Learned estimates of DFT results for possibly hypothetical materials (not calculations)

With ML-r2SCAN with HSE06 band edges, we obtain for WB2 on ZnTe(110) (remark: this method failed a lab check) an n-SBH of 0.98 eV.

Calculations on ScSn2 on AlAs(110) with ML-r2SCAN with HSE06 band edges (remark: this method failed a lab check) yield an n-SBH of 0.69 eV.

With ML-r2SCAN with HSE06 band edges, we obtain for a film of PtZn on 4H-SiC(0001̄) (remark: this method failed a lab check) an n-SBH of 1.17 eV.

Calculations on a film of ReO₃ on O-terminated diamond(100) with ML-r2SCAN with HSE06 band edges (remark: this method failed a lab check) yield an n-SBH of 3.05 eV.

Calculations on a film of Zr₂Pd on Ga₂AsSb(110) with ML-r2SCAN with HSE06 band edges (remark: this method failed a lab check) yield an n-SBH of 0.04 eV.

With ML-r2SCAN with HSE06 band edges, we obtain for a film of Nb₅Te₄ on GaN(0001̄) (remark: this method failed a lab check) an n-SBH of 1.10 eV.

Calculations on a film of Hf on O-terminated diamond(111) with ML-r2SCAN with HSE06 band edges (remark: this method failed a lab check) yield an n-SBH of 3.41 eV.

With ML-r2SCAN with HSE06 band edges, we obtain for a film of NiP on 4H-SiC(0001) (remark: this method failed a lab check) an n-SBH of 1.20 eV.

Calculations on a film of NbPt₂ on c-BN(110) with ML-r2SCAN with HSE06 band edges (remark: this method failed a lab check) yield an n-SBH of 3.14 eV.

Calculations on a film of ZrNi₂Ga on GaN(101̄0) with ML-r2SCAN with HSE06 band edges (remark: this method failed a lab check) yield an n-SBH of 0.87 eV.

With ML-r2SCAN with HSE06 band edges, we obtain for WRh3 on SiGe(001) (remark: this method failed a lab check) an n-SBH of 0.75 eV.

Calculations on a film of AuSn on InAlAs₂(110) with ML-r2SCAN with HSE06 band edges (remark: this method failed a lab check) yield an n-SBH of 0.68 eV.

Calculations on a film of CrB on In₂AsP(001) with ML-r2SCAN with HSE06 band edges (remark: this method failed a lab check) yield an n-SBH of -0.05 eV.

With ML-r2SCAN with HSE06 band edges, we obtain for a film of NbAu₂ on AlN(0001̄) (remark: this method failed a lab check) an n-SBH of 2.58 eV.

Calculations on a film of LaZn₄ on Si(110) with ML-r2SCAN with HSE06 band edges (remark: this method failed a lab check) yield an n-SBH of 0.47 eV.

Calculations on a film of WIr₃ on CdZnTe₂(110) with ML-r2SCAN with HSE06 band edges (remark: this method failed a lab check) yield an n-SBH of 0.46 eV.